Output of a DFT surrogate for real and hypothetical materials (not simulated directly)

| Crystal | Space group | System | Functional | Remark | Result |
|---|---|---|---|---|---|
| CoSi₂(110)/GaTe monolayer contact | - | - | ML-r2SCAN+rVV10 | - | unrelaxed work of separation W_sep 0.6 J m-2 |
| YP₂ | P4₃2₁2, No. 96 | (211) slab, from the bulk band edges | ML-HSE06 | - | IP 5.0 eV |
| a-Ge-Si-O-N (cation ratio Ge:Si = 72:28, N/(N+O) = 0.5) | - | - | ML-r2SCAN with HSE06's shift | a learned potential made the glass; this method failed a lab check | predicted Tauc-plot optical bandgap 3.6 eV |
| R-3c GaBO3(10-14) on I4/mmm Ba2ZnN2(101) | - | - | ML-r2SCAN+rVV10 | this method failed a lab check | work per unit area to separate the interface into two free surfaces 0.6 J m-2 |
| Pb₃SnBr₈ | R3̄m, No. 166 | - | ML-r2SCAN+rVV10 | - | hole effective mass mp* 1.8 m0 |
| a-Ge–Se–S (21 at.% Ge, 67 at.% Se and 12 at.% S) | - | - | ML-r2SCAN+D3 | a learned potential made the glass | predicted band gap Eg excluding band-tail states 1.8 eV |
| YIr₂O₇ | P2₁/c, No. 14 | - | ML-r2SCAN+rVV10 | - | ΔEf -1.5 eV/atom |
| CsCdInTe3 | Cmcm | (130) surface | ML-RPBE | - | CO adsorption energy using the revised PBE functional of Hammer, Hansen and Nørskov -0.1 eV |
| crystalline Ag₃W gate electrode on a-HfSiO₄ | - | - | ML-r2SCAN | a learned potential made the glass | unrelaxed work of separation 0.7 J m-2 |
| NiGa₂O₄ | Fd3̄m, No. 227 | (111) slab, from the bulk band edges | ML-HSE06 | - | IP 5.7 eV |
| LaCo₆Hf₄ | P6/mmm, No. 191 | - | ML-r2SCAN, quasi-harmonic to first order | - | r2SCAN-calculated average linear thermal expansivity at T = 300 K 9 ppm/K |
| Sr₂CrWO₈ | I4̄, No. 82 | W–Sr exchange defect, charge: 0 | ML-r2SCAN | - | site-exchange energy for two neighboring atoms 7.1 eV |
| Si(001) contacted by PdSb, with La segregated at the interface | - | - | ML-r2SCAN with HSE06 band edges | this method failed a lab check | n-type Schottky barrier height 0.4 eV |
| CsPO3 | P213 | - | ML-r2SCAN | without LO-TO splitting | highest Γ-point phonon frequency 1250 cm⁻¹ |
| interface of CaHfO₃ with PbGe₀.₇₅Zr₀.₂₅O₃, (001) orientation, at the in-plane lattice constant of La₀.₅Y₀.₅ScO₃ | - | - | an ML model of a dielectric-dependent hybrid + spin-orbit coupling | this method failed a lab check | CBO (PbZr₀.₂₅Ge₀.₇₅O₃ relative to CaHfO₃) -2.5 eV |
| Hf–Al–B metallic glass (47 at.% Hf, 18 at.% Al and 35 at.% B) | - | - | ML-r2SCAN | a learned potential made the glass | mass density 10.3 g/cc |
| ordered TbSe₀.₅S₀.₅ | R3m, No. 160 | (0001) slab | ML-r2SCAN+rVV10 | - | vacuum work function 4.5 eV |
| Cu–Zr–B metallic glass (76 at.% Cu, 15 at.% Zr and 9 at.% B) | - | - | ML-r2SCAN | a learned potential made the glass | ΔE_form 0.0 eV/atom |
| ThFe₄As₁₀P₂ | P2₁/c, No. 14 | - | ML-PBEsol | - | ΔEf -0.5 eV/atom |
| La₂Ce₄MnPt | P4/mmm, No. 123 | - | ML-r2SCAN | - | modulus of rigidity (G) 22 GPa |
| MgAl₂O₄(110)/Bi₄Ge₃O₁₂(110) | - | - | ML-r2SCAN+rVV10 with HSE06 band edges | - | VBO (MgAl₂O₄ relative to Bi₄Ge₃O₁₂) -0.5 eV |
| amorphous Al81Se12Na7 oxide | - | - | ML-r2SCAN+rVV10 | a learned potential made the glass | mass density 3.4 g/cc |
| VO(NbO₄) | Pnma, No. 62 | - | ML-r2SCAN | - | electronic contribution to the dielectric constant from r2SCAN 4.8 |
| VNi2Ga on GaN(0001) | - | - | ML-r2SCAN with HSE06 band edges | this method failed a lab check | n-type Schottky barrier height 0.8 eV |
| a-GeZrHfOx (Ge:Zr:Hf = 48:36:16) | - | - | ML-r2SCAN+rVV10 | a learned potential made the glass | mass density 5.4 g/cc |
| K₆MgBr₂Cl₆ | Fm3̄m, No. 225 | V_K defect | an ML model of the study of a defect (r2SCAN+rVV10, against HSE06's band edges) | further charges may be stable | energy of formation of the defect with the Fermi energy at the gap centre, in the growth limit that favours it 0.3 eV |
| AlAs(110) contacted by Zr₂Rh | - | - | ML-r2SCAN with HSE06 band edges | this method failed a lab check | n-type Schottky barrier height 0.6 eV |
| Ta(110) on top of wurtzite-type ZnO(101̄0) | - | - | ML-r2SCAN+rVV10 with HSE06 band edges | - | n-type Schottky barrier height -0.3 eV |
| Ag₂ZnSnTeSe₃ | R3̄, No. 148 | (0001) slab | ML-r2SCAN+rVV10 | - | surface formation energy 0.3 J m-2 |
| Li₂Ni₃Ga₄ | Imm2, No. 44 | - | ML-r2SCAN | - | intrinsic resistivity at 300 K 14 μΩ cm |
| Na₄ZrSe₄ | I4̄2m, No. 121 | - | ML-r2SCAN+rVV10 | - | me* 1.6 m0 |
| ZrRu(100)/SrN₂O₆(100) interface | - | - | ML-r2SCAN+rVV10 | this method failed a lab check | work per unit area to separate the interface into two free surfaces 4.4 J m-2 |